README: all listed values are machine-learned estimates of what the stated method would give and should not be cited as calculations or measurements. Some random noise has been added.

With estimated DFT-HSE06, the binding energy of the added interstitial for the Al_i defect attached to a vacant site bordered by four Al in substitutional positions in diamond cubic Si (Fd-3m) (remark: all defects neutral) is 1.8 eV.
When manganese in an interstitial position paired with cobalt in an interstitial position in zinc-blende SiGe (F-43m, an ordered alloy) is treated with estimated DFT-HSE06, the binding energy (positive if they attract) (between neutral defects) is about 1.04 eV.
Method: estimated DFT-r2SCAN; property: impurity-modified work of separation; structure: Ru(0001) on PdCoO2(01-12) with 7.3e14 atoms/cm² of S where the two meet (remark: not checked against measurements); value: about 0.33 J/m².
We consider the Ta(110)/Al-terminated Ti2AlN(0001) stack with O at a coverage of 0.40 ML between the layers (remark: this method has passed no lab check, and failed one on pairs that react), for which the estimated r2SCAN+rVV10 relaxed adhesion energy (work per area to split the interface, minimized over which surface keeps the impurity) is about 2.36 J/m².
If you need the relaxed work of separation (impurity left on the energetically preferred surface) for a layer of Ru(0001) on a substrate of PbO(001) with F impurities at 1.3e15 cm⁻² sandwiched between them (remark: not checked against measurements), estimated DFT-r2SCAN gives 0.9 J/m².
For a system consisting of the Pt3Si/SiGe(100) heterointerface hosting an extra H atom between lattice sites (remark: an idealized interface), the estimated DFT-r2SCAN segregation energy (minimum dopant energy over interface sites minus its energy within the semiconductor) is -1.1 eV.
The work of separation (relaxed, with the impurity staying on whichever surface gives the lower energy) for a layer of Rh(111) on a substrate of ZnO(10-10) with 9.9e14 atoms/cm² of S sandwiched between them (remark: not checked against measurements), according to estimated DFT-r2SCAN, is 0.12 J/m².
The estimated DFT-r2SCAN functional places the relaxed work of separation for a layer of NiAl(110) on a substrate of Hf-terminated SrHfO3(101) with 10.5 N atoms per square nanometre sandwiched between them (remark: not checked against measurements) at 1.2 J/m².
Within estimated DFT-HSE06, the binding energy E_b for neutral defects (energy cost of separating the pair) for Cu on Si's site next to Ru on Si's site in zinc-blende SiGe (F-43m, an ordered alloy) comes to 0.3 eV.
Modelling a layer of TiN(001) on a substrate of Mo2C(111) with 8.2e14 H atoms per square centimetre sandwiched between them (remark: this method has passed no lab check, and failed one on pairs that react) with estimated r2SCAN+rVV10, one finds that the film-substrate work of separation (including relaxation, with the impurity remaining on the surface where it is more stable) is 1.9 J/m².
If you need the segregation energy (dopant energy at the best interface site minus that inside the semiconductor) for Sc at an interstitial site at the Ga/Si(111) interface (remark: an idealized interface), estimated DFT-r2SCAN gives -2.81 eV.
Result for the first-neighbour pair formed by a vacancy left by a missing Mo atom and Co occupying one Te site in 1L-MoTe2, estimated DFT-HSE06 level, pairing energy (isolated neutral defects minus neutral pair, positive if bound): 1.72 eV.
The predicted association energy (positive if bound) for neutral pair from neutral constituents for the tin-oxygen pair (Sn_C–O_i) in cubic diamond (carbon), using estimated DFT-HSE06, is 1.33 eV.
Estimated DFT-HSE06 | a Ti–Au defect pair (Ti(Si)–Au(i)) in Si | binding energy E_b (neutral defects, > 0 is attractive) | about 3.1 eV
Going by estimated DFT-r2SCAN, the dopant segregation energy (best interface site relative to the semiconductor interior, negative if the interface is preferred) for an extra Fe atom between lattice sites placed at the HfSi2-on-SiGe(100) interface (remark: an idealized interface) should be -2.9 eV.
The value we adopt for the estimated DFT-HSE06 complex binding energy for neutral defects (energy released on pairing) of W-site Ta neighboring the S self-interstitial in tungstenite (WS$_2$) (#194) is 0.2 eV.
Applied to a single Fe interstitial at the interface of Pd3Sn on SiGe(100) (remark: an idealized interface), estimated DFT-r2SCAN gives the segregation energy as -2.0 eV.
